Estimates for ideal, clean interfaces

| compound | theory | remark | result |
|---|---|---|---|
| P63/mmc Zr(0001) on Fm-3m Ca(111) | ML-estimated r²SCAN+rVV10 | - | interface separation energy 1.91 J m⁻² |
| film of hexagonal BaAgP (0001) on antifluorite Mg2Si (111) | ML-estimated r²SCAN+rVV10 | - | interface separation energy 0.84 J m⁻² |
| W (110) on top of Pd-terminated PdCoO2 (0001) | ML-estimated r²SCAN+rVV10 | this method has passed no lab check, and failed one on pairs that react | work of interfacial separation per unit area 6.04 J m⁻² |
| Y (0001) on top of RuO2 (110) | ML-estimated r²SCAN+rVV10 | this method has passed no lab check, and failed one on pairs that react | work of interfacial separation per unit area 5.65 J m⁻² |
| P4/mmm CuAu(101) on P63/mmc Ti2AlN(10-10) | ML-estimated r²SCAN+rVV10 | - | interface separation energy 2.45 J m⁻² |
| NiAl (110) on top of La2SiO5 (−101) | ML-estimated r²SCAN+rVV10 | this method failed a lab check: a work of adhesion's change between two substrates | work of interfacial separation per unit area 1.25 J m⁻² |
| film of cubic Rb2PtCl6 (111) on trigonal BaMg2P2 (0001) | ML-estimated r²SCAN+rVV10 | - | interface separation energy 0.52 J m⁻² |
| Pt3Sn(111) on Ti-ended CaTiO3(010) (orthorhombic perovskite structure) | ML-estimated r²SCAN+rVV10 | this method failed a lab check: a work of adhesion's change between two substrates | work of interfacial separation per unit area 1.27 J m⁻² |
| Pm-3m VRh3(111) on Fm-3m PtIn2(110) | ML-estimated r²SCAN+rVV10 | - | interface separation energy 3.07 J m⁻² |
| F-43m ZnS(110) on Fm-3m Li3Sb(110) | ML-estimated r²SCAN+rVV10 | - | interface separation energy 0.74 J m⁻² |
| film of fcc Al (111) on rhombohedral RhF3 (10-14) | ML-estimated r²SCAN+rVV10 | this method failed a lab check: work of separation | interface separation energy 3.89 J m⁻² |
| film of TaN (10-10) (P-62m) on tetragonal Nb5Ge3 (110) | ML-estimated r²SCAN+rVV10 | - | interface separation energy 4.15 J m⁻² |
| film of hexagonal TaSi2 (10-10) on orthorhombic Ag2SO4 (011) | ML-estimated r²SCAN+rVV10 | this method failed a lab check: work of separation | interface separation energy 2.02 J m⁻² |
| film of hexagonal Hf3Al3C5 (0001) on orthorhombic BaMgF4 (010) | ML-estimated r²SCAN+rVV10 | this method failed a lab check: work of separation | interface separation energy 1.04 J m⁻² |
| film of fcc Ag (111) on β-WP2 (111) | ML-estimated r²SCAN+rVV10 | - | interface separation energy 1.77 J m⁻² |
| Fddd TiSi2(111) on P6/mmm NbAu2(11-20) | ML-estimated r²SCAN+rVV10 | - | interface separation energy 2.99 J m⁻² |
| Cmcm TaB(001) on C2/m TaAs2(10-1) | ML-estimated r²SCAN+rVV10 | - | interface separation energy 2.76 J m⁻² |
| film of hexagonal Co (0001) on cubic NbO (100) | ML-estimated r²SCAN+rVV10 | - | interface separation energy 4.46 J m⁻² |
| film of cubic LaCd (100) on palmierite-type Ba3P2O8 (0001) | ML-estimated r²SCAN+rVV10 | this method failed a lab check: work of separation | interface separation energy 0.54 J m⁻² |
| Li (110) on top of C-terminated Ti3AlC (111) | ML-estimated r²SCAN+rVV10 | this method has passed no lab check, and failed one on pairs that react | work of interfacial separation per unit area 2.39 J m⁻² |
| P63/mmc Ru2B3(10-10) on Fm-3m Cu(111) | ML-estimated r²SCAN+rVV10 | - | interface separation energy 3.65 J m⁻² |
| Pm-3n Nb3Sn(110) on Pm-3m TbHg(100) | ML-estimated r²SCAN+rVV10 | - | interface separation energy 3.3 J m⁻² |
| film of monoclinic Pd5B2 (100) on cubic YB12 (110) | ML-estimated r²SCAN+rVV10 | - | interface separation energy 3.05 J m⁻² |
| Fm-3m TaC(100) on Fd-3m LiZn(100) | ML-estimated r²SCAN+rVV10 | - | interface separation energy 2.15 J m⁻² |